Neural-network predictions for materials that may not exist (not first-principles results).

1. Bi₁₆Gd₁₅LaO₄₈(011̄2) surface (space group R3), from the bulk band edges: ML-DFT-HSE06 valence band maximum below the vacuum level 5.33 eV
2. C₈H₁₈BBr₂NO₂(101̄) surface (space group P1̄), from the bulk band edges: ML-r²SCAN+rVV10 valence band maximum below the vacuum level 5.62 eV
3. BiCl₃(101̄0) surface (space group P6₃/m), from the bulk band edges: ML-DFT-HSE06 valence band maximum below the vacuum level 8.40 eV
4. CAs₂O₅(103) surface (space group P1), from the bulk band edges: ML-DFT-r2SCAN valence band maximum below the vacuum level 7.05 eV